Learned estimates of DFT results for known or invented materials (not first-principles results):

Compound, Method, Remark, Result
"junction between InxGa1−xAs (x = 0.5625) and AlxGa1−xAs (x = 0.75), (001) orientation, at the in-plane lattice constant of In0.25Al0.75As", ML-HSE06 + spin-orbit coupling, this method failed a lab check, conduction band offset of Al0.75Ga0.25As with respect to In0.5625Ga0.4375As 0.70 eV
"junction between Si1−xGex (x = 0.5625) and Si0.15625Ge0.71875Sn0.125, (001) orientation, at the in-plane lattice constant of Si", ML-HSE06 + spin-orbit coupling, this method failed a lab check, conduction band offset of Si0.15625Ge0.71875Sn0.125 with respect to Si0.4375Ge0.5625 0.00 eV
"junction between AlxGa1−xAs (x = 0.4375) and Ge, (001) orientation, at the in-plane lattice constant of InP", ML-HSE06 + spin-orbit coupling, this method failed a lab check, conduction band offset of Ge with respect to Al0.4375Ga0.5625As -0.45 eV
Al0.8125Ga0.1875As/In0.25Al0.75P on GaAs(001), ML-HSE06 + spin-orbit coupling, this method failed a lab check, conduction band offset of In0.25Al0.75P with respect to Al0.8125Ga0.1875As -0.30 eV
"junction between InxAl1−xP (x = 0.0625) and AlAs1−xPx (x = 0.5), (001) orientation, at the in-plane lattice constant of GaAs", ML-HSE06 + spin-orbit coupling, this method failed a lab check, conduction band offset of AlAs0.5P0.5 with respect to In0.0625Al0.9375P 0.14 eV
"junction between AlAs1−xSbx (x = 0.6875) and AlSb, (001) orientation, at the in-plane lattice constant of GaAs", ML-HSE06 + spin-orbit coupling, this method failed a lab check, conduction band offset of AlSb with respect to AlAs0.3125Sb0.6875 -0.04 eV
"junction between In0.75Ga0.25As0.1875P0.8125 and AlAs1−xSbx (x = 0.3125), (001) orientation, at the in-plane lattice constant of InP", ML-HSE06 + spin-orbit coupling, this method failed a lab check, conduction band offset of AlAs0.6875Sb0.3125 with respect to In0.75Ga0.25As0.1875P0.8125 0.52 eV
"junction between In0.375Al0.625As0.75P0.25 and InxAl1−xP (x = 0.25), (110) orientation, at the in-plane lattice constant of InP", ML-HSE06 + spin-orbit coupling, this method failed a lab check, conduction band offset of In0.25Al0.75P with respect to In0.375Al0.625As0.75P0.25 -0.22 eV